ML estimates for known or invented materials (not simulated directly).

We ran ML-r2SCAN meta-GGA on Mn2Pt5Cu2 (space group P-1) and found that its magnetic energy difference ΔE = E_other − EFM (lowest-energy other order) is -86 meV per magnetic atom.
We ran ML-r2SCAN+rVV10 on Ba5CaO6 (space group C2/m) (at 300 K) and found that its percent of heat-carrying phonon scattering due to four-phonon processes is 16.3.
When Li₂Tb₃Ge₂Pb₂ (space group C2/m) is calculated with ML-r2SCAN meta-GGA, the λ × ρ0 is 37.7 ×10⁻¹⁶ Ω m².
We ran ML-r2SCAN with spin–orbit coupling on Tl32H24Br4N8O10Zn (space group P-1) and found that its valence-band spin splitting is 0.00 meV.
When CaNiRuO₆ (space group C2) is calculated with ML-r2SCAN+U shifted to the HSE06 gap, the η_max of an ideal 0.5 μm thick solar cell (direct transitions only) is 28.2 %.
We ran ML-r2SCAN+rVV10 on Te-Sb-Ge glass (27 at.% Sb and 26 at.% Ge, balance Te) (remark: a learned potential made the glass) and found that its bond length (mean) is 2.801 Å.
When V₁₅TiC₈ (space group Cm) is calculated with ML-r2SCAN meta-GGA, the cell volume per atom is 11.1 A^3/atom.
We ran ML-r2SCAN meta-GGA on YCo₉Ge₂Pt₃Rh₁₄ (space group I4/mmm) and found that its elastic constant C13 is 179 GPa.